ML estimates for known or invented materials (not first-principles results).

According to ML-DFT-r2SCAN, Ca₆Y₂Ti₄O₁₇ in No. 194 has a predicted band gap Eg of 2.98 eV.
According to ML-r2SCAN+rVV10, Nb₂CuTe₄ (2L) (remark: this method failed a lab check) has an interfacial work of separation of 0.414 J/m^2.
According to ML-DFT-HSE06, amorphous Si83Al17 oxynitride with 37% N (remark: a learned potential made the glass) has a predicted band gap including tail states of 4.71 eV.
According to ML-r2SCAN with HSE06 band edges, a hydrogen interstitial (Hᵢ) in Ba₂Sn in No. 62 (in the growth limit that most favours this defect) (remark: further charges may be stable) has a formation energy (EF = Eg/2) of 0.57 eV.
According to ML-r2SCAN+rVV10, C₁₁H₁₀N₄O₃ in No. 2 has an average electron effective mass of 7.4 m_e.
At the ML-r2SCAN+U level, MnFePO₆ in No. 136 shows an incompressibility of 223 GPa.
At the ML-DFT-PBEsol level, the (132) surface of Ta10As9P6 in P4 shows a work function Φ of 4.67 eV.
According to ML-DFT-r2SCAN, aluminium fluoride (AlF₃) in No. 63 (at a temperature of 300 K) has a lattice thermal conductivity κl in the absence of isotopic disorder of 12.2 W/(m K).
According to ML-DFT-r2SCAN, PbAlO(BO₃) in No. 62 (at a temperature of 300 K) has a lattice thermal conductivity κl in the absence of isotopic disorder of 5.5 W/(m K).
At the ML-DFT-r2SCAN level, the gadolinium monosilicide–boron phosphide (001) interface shows an interfacial energy σ of 0.54 J/m^2.
At the ML-r2SCAN+rVV10 level, Sb₃I₂Se₂ in No. 166 shows a predicted band gap Eg of 0.00 eV.
According to ML-DFT-r2SCAN, the (100) surface of LiLa2AsO6 in P21/c has an ionisation energy of 5.50 eV.
At the ML model of a dielectric-dependent hybrid+SOC level, β-AlIn0.25Ga0.75O3/β-In0.25Ga1.75O3 on β-In0.25Ga1.75O3(001) (remark: this method failed a lab check) shows a conduction-band edge of β-In₀.₂₅Ga₁.₇₅O₃ above that of β-AlIn₀.₂₅Ga₀.₇₅O₃ of -0.66 eV.
At the ML-DFT-HSE06 level, a copper-on-gallium antisite (Cu(Ga)) in Cu₂InGaS₄ in No. 82 (remark: further charges may be stable) shows a charge-state transition level (0/+1) referenced to the VBM of 0.01 eV.
According to ML-DFT-r2SCAN, Au3Ga on amorphous HfO2 (remark: a learned potential made the glass; this method failed a lab check) has an EWF of 4.23 eV.
According to ML-RPBE, a (101)-oriented surface of Ca₂Pt₃Si₅ in No. 72 has an energy of hydrogen adsorption with the revised Perdew–Burke–Ernzerhof (RPBE) functional of -0.25 eV.
At the ML-DFT-r2SCAN level, Sc₃SnB₅ in No. 166 shows a heat of formation of -0.79 eV/atom.
According to an ML model of a dielectric-dependent hybrid+SOC, the interface of Ba₀.₅Sr₀.₅HfO₃ with calcium zirconate (substrate: LaInO₃(001)) (remark: this method failed a lab check) has a valence-band edge of Ba₀.₅Sr₀.₅HfO₃ above that of CaZrO₃ of -0.06 eV.
According to ML-r2SCAN+U, RuSO₄ in No. 63 (remark: without LO-TO splitting) has a highest optical phonon frequency at Γ of 1156 cm⁻¹.
According to ML-DFT-HSE06, NdWBO₆ in No. 4 has an electronic contribution to the dielectric constant of 3.49.
According to ML-DFT-r2SCAN, ZnAg2In2 in C2/m has an incompressibility of 71 GPa.
At the ML-DFT-r2SCAN level, the TiCr₂–cadmium selenide (0001̄) interface shows an interfacial energy σ of 0.13 J/m^2.
At the ML-r2SCAN+rVV10 level, a (011)-oriented surface of K₄MnNb₂Te₈ in No. 2 shows a surface energy σ of 0.24 J/m^2.
According to ML-DFT-HSE06, PtMgPbO₆ in No. 102 has a predicted band gap Eg of 0.78 eV.
According to an ML model of a dielectric-dependent hybrid+SOC, the interface of SrSn₀.₂₅Ti₀.₇₅O₃ with barium titanate (substrate: SrTiO₃(001)) (remark: this method failed a lab check) has a conduction-band edge of BaTiO₃ above that of SrSn₀.₂₅Ti₀.₇₅O₃ of -0.19 eV.
At the ML-DFT-r2SCAN level, MnV₂Se₄S₂ in No. 8 shows a heat of formation of -0.82 eV/atom.
At the ML-r2SCAN+rVV10 with HSE06 band edges level, In(101) on LaScO3(001) (orthorhombic perovskite structure) shows an n-type SBH of 2.22 eV.
According to ML-DFT-r2SCAN, a (001)-oriented surface of Ta₃Ni₂Au₂ in No. 139 has a work function Φ of 4.43 eV.
At the ML-DFT-r2SCAN level, melt-quenched amorphous 63.9SiO₂-33SrO-1.5Sc₂O₃-1.5La₂O₃ (mol%) (remark: a learned potential made the glass) shows a formation energy E_f of -3.12 eV/atom.
According to ML-r2SCAN+rVV10, melt-quenched amorphous 73.9SiO₂-21.2Al₂O₃-4.8MgO (mol%) (remark: a learned potential made the glass) has a Young's modulus (Y) of 82 GPa.
At the ML-DFT-r2SCAN level, the LaIr₂–indium phosphide (110) interface shows an interfacial energy σ of 0.00 J/m^2.
According to ML-r2SCAN and HSE06, Zn₃Bi₄O₉ in No. 146 has an εs of 23.9.